- Ca<sub>3</sub>SnF<sub>2</sub> [Cmcm]: ML-r²SCAN mean longitudinal polar phonon 26.8 meV
- Ti<sub>3</sub>N<sub>4</sub> [C2]: ML-r²SCAN mean longitudinal polar phonon 80.2 meV